ML estimates:

[ML-r2SCAN] Ga7BN8 (Cm): largest thickness coupling k2 = 1.20 %